# Learned estimates of DFT results for materials that may not exist

Task: estimate the ML-HSE06 with spin–orbit coupling result for ZnSe/Zn0.75Hg0.25S (substrate: InP(110)) (remark: this method failed a lab check).
Answer: conduction band discontinuity ΔEc (positive if higher in the second layer) -0.46 eV

Q: What does ML-r2SCAN+rVV10 give for AuSI (2L) (remark: this method failed a lab check)?
A: The separation work is 0.264 J/m^2.

Task: estimate the ML-DFT (r2SCAN) result for CrIr2Ge (space group I4/mmm).
Answer: predicted band-gap energy 0.00 eV

Task: estimate the ML-r2SCAN+rVV10 with HSE06 band edges result for P42/mnm TaO2(100) on P63mc AlN(10-10) (remark: this method failed a lab check).
Answer: Schottky barrier Φn 2.53 eV